## orthorhombic In3O9Ti (C222_1, #20)
ML-r2SCAN+U results
resistivity times mean free path: 101 ×10⁻¹⁶ Ω m²

## monoclinic C8H10SrCl2N4 (Pc, #7)
ML-r2SCAN+rVV10 results
hydrostatic bulk modulus: 16 GPa